Estimated by a model fitted to DFT

According to surrogate HSE06, Cu at an interstitial site complexed with Fe at an interstitial site in monoclinic HfO2 has a binding energy (positive if they attract) (Fermi level at mid-gap) of 0.11 eV.
At the ML-estimated HSE06 level, a substitutional Sn impurity at the C site complexed with a substitutional Ta impurity at the Si site in 4H-SiC shows a binding energy (positive if they attract) (Sn_C(0) + Ta_Si(-1) → Sn_C–Ta_Si(-1)) of 0.57 eV.